The numbers that follow are not calculations or measurements: all are machine-learned estimates of what the specified method would give. Some random noise has been added.

We consider the Cu(111)/HfN(001) (rock salt structure) interface after the addition of an amount of B equivalent to 0.44 ML (remark: this method has passed no lab check, and failed one on pairs that react), for which the ML-predicted r2SCAN+rVV10 work of separation is 3.86 J/m².
The ML-predicted r2SCAN+rVV10 value of the separation energy per unit area (after relaxation, impurity kept on the side that minimizes the energy) for the Cd(0001)/LiNbO3(11-20) (lithium niobate structure) boundary decorated with Al at a dose of 1.3e15 cm^-2 (remark: this method failed a lab check: a work of adhesion's change between two substrates) is about 1.04 J/m2.
With the ML-predicted r2SCAN functional, the dopant segregation energy for an interstitial S atom at the plane of contact between EuSi2 and Si(001) (remark: an idealized interface) works out to -4.9 eV.
For a system consisting of the 1NN complex of W substituting for In with C occupying one As site in InGaAs2, the ML-predicted HSE06 binding energy (separated minus paired, all defects neutral) is about 1.12 eV.
The relaxed film-substrate work of separation that ML-predicted r2SCAN assigns to the interface between Ag(111) and Fe2P-type Pd2Si(11-21) containing 5.6 atoms/nm² of B (remark: not checked against measurements) is 1.64 J/m².
Turning to a layer of Ag(111) on a substrate of NiSi2(111) (fluorite structure) with 4.0 atoms/nm² of C sandwiched between them (remark: this method has passed no lab check, and failed one on pairs that react), the ML-predicted r2SCAN+rVV10 relaxed separation energy per unit area amounts to 1.65 J/m2.
For the interfacial work of separation of the Ta(110)/TiN(001) (rock salt structure) interface with 2.2 atoms/nm² of Cr (remark: this method has passed no lab check, and failed one on pairs that react), ML-predicted r2SCAN+rVV10 yields 3.01 J/m2.
The ML-predicted r2SCAN prediction for the bulk-to-interface transfer energy (dopant energy at the best interface site minus that in the semiconductor) of Zn occupying one Si site at the Si(001) face beneath a layer of Cd (hcp) (remark: an idealized interface) is -1.4 eV.
Result for the Rh(001)/BaWO4(001) (scheelite structure) junction incorporating F at a coverage of 0.56 ML (remark: this method failed a lab check: a work of adhesion's change between two substrates), ML-predicted r2SCAN+rVV10 level, work of separation: about 1.1 J/m2.
ML-predicted r2SCAN segregation energy per dopant atom for the S_i defect placed at the PdSi-on-Si(110) interface (remark: an idealized interface): -3.03 eV.
Estimated relaxed interfacial work of separation for Ag(001) on W2C(111) (ζ-Fe2N structure) with Mg at an areal density of 9.2 nm^-2 trapped beneath the film (remark: not checked against measurements) (ML-predicted r2SCAN): 2.03 J/m².
The value we adopt for the ML-predicted HSE06 cumulative binding energy of a vacancy whose nearest neighbours include one In and two Be in Ge (Fd-3m) (remark: all defects neutral) is 2.6 eV.
Turning to an extra Ag atom between lattice sites at the interface that Si(110) forms with Pt (remark: an idealized interface), the ML-predicted r2SCAN interfacial segregation energy amounts to -2.43 eV.
With exchange and correlation described by ML-predicted HSE06, the binding energy (energy released when two neutral defects form a neutral pair) for Ga on the Ge sublattice with the Ta_Si substitutional defect as its nearest neighbour in SiGe, ordered as zinc blende (the real alloy is random) is 1.14 eV.
The pairing energy (isolated neutral defects minus neutral pair, positive if bound) for the first-neighbour pair formed by W occupying one Ge site and an interstitial Cu atom in SiGe (F-43m), according to ML-predicted HSE06, is 2.37 eV.
Checked the ML-predicted r2SCAN relaxed work of adhesion for the TiAl(101)/HfO2(-111) (baddeleyite structure) interface after the addition of N at a dose of 7.6e14 cm^-2 (remark: not checked against measurements) and got about 1.3 J/m2.
The pair dissociation energy (energy needed to split the neutral pair into isolated neutral defects) for Zn at an interstitial site with the Zn_i defect as its nearest neighbour in bulk 2H-MoS2, according to ML-predicted HSE06, is 0.69 eV.
